- orthorhombic Fe3C (triiron carbide) in #62: ML-r²SCAN width of the largest phonon bandgap 124 cm-1
- tetragonal Mg2TbNbO6 (magnesium terbium niobium oxide) in #87: ML-r²SCAN polaron effective mass m*p (electron) 6.5 m₀
- monoclinic Ca3HfZr2Al6In3 in #13: ML-r²SCAN interband imaginary permittivity ε″ at 0.5 eV 50
- orthorhombic K6Rb6V4Te12O3 in #62: ML-r²SCAN+rVV10 ΔHf (incl. SOC) -1.30 eV atom⁻¹
- tetragonal Sr3ScPd12 intermetallic in #123: ML-r²SCAN σ_abs/V for a small spherical nanoparticle in water at λ = 700–1350 nm 6.93 μm²/μm³
- orthorhombic Pd5Si (palladium silicide) in #65: ML-r²SCAN visible light transmittance of a 10 nm film 23.6 %
- tetragonal Sr2CrPt4Ga3 intermetallic in #115: ML-r²SCAN C11 144 GPa
- orthorhombic Sr2GaBiTe5 (strontium gallium bismuth telluride) in #36: ML-r²SCAN+rVV10 estimated band gap volume deformation potential 0.34 eV
- monoclinic Lu2Al7Te24H7 in #9: ML-HSE06+D3 cell volume per atom 28.2 Å³/atom
- orthorhombic Fe6CuB4Pd3N6 in #19: ML-r²SCAN cohesive energy with SOC 5.24 eV atom⁻¹
- monoclinic Ta2NbSe6 (tantalum niobium selenide) in #12: ML-r²SCAN+rVV10 position of the reflectivity dip 418 nm
- interface of CdS0.75Te0.25 with InAs, (001) orientation, at the in-plane lattice constant of InAs: ML-HSE06+SOC estimated band gap of InAs 0.297 eV
- cubic Ca4MgIn12 intermetallic in #229: ML-r²SCAN visible light transmittance of a 10 nm film 23.4 %
- monoclinic Nb2Ni2Sb3 (niobium nickel antimonide) in #12: ML-r²SCAN ρλ product along the least favorable axis 33.4 ×10⁻¹⁶ Ω m²
- Ca5Zn2Al in I4/mcm: ML-r²SCAN visible light transmittance of a 10 nm film 43.0 %
- tetragonal Co3Ir intermetallic in #139: ML-r²SCAN intensity reflection coefficient at 633 nm 63.3 %